Formula & Functional & Electron barrier height [eV] \\
\hline
Cu(111) on HfSiO4(101) (zircon structure) & ML-r2SCAN+rVV10 with HSE06 band edges & 3.8 \\
Tl(0001)/berlinite-type AlPO₄(101̄2) & ML-r2SCAN+rVV10 with HSE06 band edges & 2.0 \\
Pt(001) on SrMoO4(001) (scheelite structure) & ML-r2SCAN+rVV10 with HSE06 band edges & 1.6 \\
CuAu(101)/berlinite-type AlPO₄(101̄2) & ML-r2SCAN+rVV10 with HSE06 band edges & 3.2 \\
Sb(0001)/Ca-terminated orthorhombic perovskite-type CaSnO₃(010) & ML-r2SCAN+rVV10 with HSE06 band edges & 1.6 \\
Re(0001)/baryte-type BaSO₄(100) & ML-r2SCAN+rVV10 with HSE06 band edges & 3.2 \\
RuAl(110) on BeAl2O4(101) (olivine structure) & ML-r2SCAN+rVV10 with HSE06 band edges & 4.5 \\
Sn(100)/orthorhombic perovskite-type LaScO₃(010) & ML-r2SCAN+rVV10 with HSE06 band edges & 2.8 \\
Fe(110)/orthorhombic perovskite-type LaGaO₃(120) & ML-r2SCAN+rVV10 with HSE06 band edges & 2.1 \\
Cr(110)/rock salt-type CaO(110) & ML-r2SCAN+rVV10 with HSE06 band edges & 1.5 \\
K(110)/SiO₂(001) (α-cristobalite type) & ML-r2SCAN+rVV10 with HSE06 band edges & 2.2 \\
Pt(111)/β-NaFeO2-type LiGaO₂(010) & ML-r2SCAN+rVV10 with HSE06 band edges & 2.2 \\
Be(0001)/BaO-terminated cubic perovskite-type BaSnO₃(001) & ML-r2SCAN+rVV10 with HSE06 band edges & -0.1 \\
Au(111)/B-type pentoxide-type Nb₂O₅(100) & ML-r2SCAN+rVV10 with HSE06 band edges & 0.5 \\
K(110)/X2 oxyorthosilicate-type Y₂SiO₅(001) & ML-r2SCAN+rVV10 with HSE06 band edges & 1.9 \\
Ir(001)/orthorhombic perovskite-type SrSnO₃(001) & ML-r2SCAN+rVV10 with HSE06 band edges & 0.7 \\
Pb(001) on YAlO3(100) (orthorhombic perovskite structure) & ML-r2SCAN+rVV10 with HSE06 band edges & 3.2 \\
Sb(0001)/baryte-type BaSO₄(001) & ML-r2SCAN+rVV10 with HSE06 band edges & 4.6 \\
Ag(001)/K2NiF4-type Sr₂TiO₄(001) & ML-r2SCAN+rVV10 with HSE06 band edges & 1.2 \\
Cu3Au(111) on LaAlO3(10−14) (rhombohedral perovskite structure) & ML-r2SCAN+rVV10 with HSE06 band edges & 1.7 \\
Cu(001)/Si₃N₄(101̄0) (α-silicon nitride type) & ML-r2SCAN+rVV10 with HSE06 band edges & 4.0 \\
Cd(0001) on KCl(001) (rock salt structure) & ML-r2SCAN+rVV10 with HSE06 band edges & 2.8 \\
Ta(110) on SrF2(110) (fluorite structure) & ML-r2SCAN+rVV10 with HSE06 band edges & 2.5 \\
Co(0001)/TiO₂(110) (rutile type) & ML-r2SCAN+rVV10 with HSE06 band edges & 0.5 \\
Sb(0001) on TiO2(001) (anatase structure) & ML-r2SCAN+rVV10 with HSE06 band edges & 0.3 \\
Ta(110)/baryte-type BaSO₄(001) & ML-r2SCAN+rVV10 with HSE06 band edges & 3.0 \\
Ir(111)/thortveitite-type Sc₂Si₂O₇(111) & ML-r2SCAN+rVV10 with HSE06 band edges & 2.7 \\
Sb(0001)/M′-fergusonite-type YTaO₄(010) & ML-r2SCAN+rVV10 with HSE06 band edges & 1.5 \\
Ca(001)/wurtzite-type GaN(101̄0) & ML-r2SCAN+rVV10 with HSE06 band edges & 1.1 \\
Ag(001)/lithium niobate-type LiTaO₃(112̄0) & ML-r2SCAN+rVV10 with HSE06 band edges & 1.1 \\
Al(001) on Li3PO4(110) (lithiophosphate structure) & ML-r2SCAN+rVV10 with HSE06 band edges & 4.1 \\
Ir(111)/lithium metasilicate-type Li₂SiO₃(100) & ML-r2SCAN+rVV10 with HSE06 band edges & 4.3 \\